This document contains no calculations or measurements, only machine-learned estimates of what each named method would give. Some random noise has been added.

Modelling the Nb(110)-on-Ta2C(01-11) (anti-CdI2 structure) interface carrying a sheet density of 1.0e15 B atoms per cm² (remark: not checked against measurements) with ML-estimated r2SCAN, one finds that the relaxed work of adhesion is about 4.6 J/m2.
The ML-estimated r2SCAN prediction for the relaxed adhesion energy (work per area to split the interface, minimized over which surface keeps the impurity) of MoSi2(110) (molybdenum disilicide structure) coated with Zn(0001), with C at 12.7 atoms per nm² at the boundary (remark: not checked against measurements) is 1.1 J/m².
For the complex binding energy (sum of the two neutral formation energies minus that of the neutral pair) of one Ru atom in place of a host Si atom paired with substitutional Ba on the Ge site at nearest-neighbour distance in SiGe, ordered as zinc blende (the real alloy is random), ML-estimated HSE06 yields about 2.04 eV.
Question: For a substitutional Te atom placed at the Hf5Ge3 (Mn5Si3 type)-on-SiGe(001) interface (remark: an idealized interface), what is the interface segregation energy (lowest-energy interface site minus semiconductor bulk site) in ML-estimated r2SCAN? Answer: -2.70 eV.
If you need the pair binding energy (neutral charge states, negative if unbound) for the Mo interstitial paired with P substituting for Zr at nearest-neighbour distance in monoclinic ZrO2, ML-estimated HSE06 gives 2.82 eV.
The ML-estimated r2SCAN data give the segregation energy (final minus initial energy as the dopant leaves the semiconductor interior for the best interface site) for one Ni atom in an interstitial position at the Ba (bcc)/Si(001) interface (remark: an idealized interface) as -1.1 eV.
Method: ML-estimated HSE06; property: defect-pair binding energy; structure: a pair of adjacent defects in fluorite CeO2 comprising an interstitial Ag atom and an interstitial Ni atom (remark: all defects neutral); value: 0.80 eV.
The table lists the ML-estimated HSE06 pairing energy (isolated neutral defects minus neutral pair, positive if bound) for a pair of adjacent defects in germanium comprising the Ga-on-Ge substitution and a single F interstitial as 0.9 eV.
The value we adopt for the ML-estimated r2SCAN relaxed work of separation (impurity left on the energetically preferred surface) of the Sn(100)/V-ended cubic perovskite-type SrVO3(001) interface with 8.2e14 atoms/cm² of Cl (remark: not checked against measurements) is 0.32 J/m².
Going by ML-estimated HSE06, the association energy (energy released on pairing, with all species neutral) for a defect pair in orthorhombic Si2N2O with one Pt atom in an interstitial position next to the V_Si defect should be 8.6 eV.
System: the nearest-neighbour configuration of one Se atom in place of a host S atom and one Ti atom in an interstitial position in bulk 2H-MoS2; functional: ML-estimated HSE06; pairing energy (isolated neutral defects minus neutral pair, positive if bound): about 0.2 eV.
What does ML-estimated r2SCAN+rVV10 give for the relaxed work of separation (impurity left on the energetically preferred surface) of the Bi(0001)/W-ended CuAl2-type W2B(001) stack with Mg impurities at 4.9e14 cm⁻² between the layers (remark: this method has passed no lab check, and failed one on pairs that react)? about 2.4 J/m².
